Predictions of a model fitted to DFT for possibly hypothetical materials (not calculations)

Formula  Symmetry  System  Method  Deepest defect energy level (above the VBM or below the CBM, whichever is closer) [eV]
HgBeTe₂  P4̄m2  arsenic interstitial defect  ML-r2SCAN+rVV10, against HSE06's band edges  0.53